ML-r2SCAN+rVV10 with HSE06 band edges predicts that P-43m Cu3TaSe4(110) on Cm AlGa3N4(010) [wurtzite (11-20)] has a conduction offset (film less substrate) of -0.41 eV. ML-r2SCAN+rVV10 with HSE06 band edges predicts that I4/mmm Sr₂ZnN₂(001) grown on F4̄3m AlP(111)B, fit 2 has a conduction offset (film less substrate) of -0.32 eV. ML-r2SCAN+rVV10 with HSE06 band edges predicts that P6₃/mmc CuScO₂(101̄0) grown on Ima2 Ca₂Al₂O₅(010) has a conduction offset (film less substrate) of -0.17 eV. ML-r2SCAN+rVV10 with HSE06 band edges gives R3m BaTiO₃(112̄0) grown on Fd3̄m Ca₂Nb₂O₇(110) a conduction offset (film less substrate) of -0.30 eV. ML-r2SCAN+rVV10 with HSE06 band edges gives Pnma GdScO₃(001) grown on F4̄3m GaP(110) (remark: 4f levels left out) a conduction offset (film less substrate) of 1.54 eV. ML-r2SCAN+rVV10 with HSE06 band edges predicts that P3̄m1 MgI₂(0001) grown on P6₃mc ZnO(101̄0) has a conduction offset (film less substrate) of 1.50 eV. ML-r2SCAN+rVV10 with HSE06 band edges gives P2₁3 RuSi(100) grown on Pa3̄ PtP₂(110) a conduction offset (film less substrate) of -0.60 eV. ML-r2SCAN+rVV10 with HSE06 band edges predicts that Pnma LaInO₃(100) grown on F4̄3m CdTe(110) has a conduction offset (film less substrate) of 1.19 eV.